| formula | symmetry | system | functional | result |
|---|---|---|---|---|
| trigonal CoGaIO6 | P-31c, trigonal | - | ML-r2SCAN meta-GGA | electronic part of the relative permittivity (εel) 4.4 |
| MgFePt | Imma | (101) surface | ML-r2SCAN meta-GGA | N adsorption energy (r2SCAN) -0.2 eV |
| monoclinic Zr6AtI2Cl15 | Pc, monoclinic | - | ML-r²SCAN+rVV10 | hole effective mass mh* 2.6 m0 |
| tetragonal La8SnBi5 intermetallic | I-4, tetragonal | - | ML-r²SCAN+rVV10 | rigidity modulus 26 GPa |